Estimates from a network trained on simulations (not calculations).

With ML-DFT-r2SCAN, we obtain for Ba3In3Ni4 [Amm2] a free-carrier plasma frequency of 2.47 eV.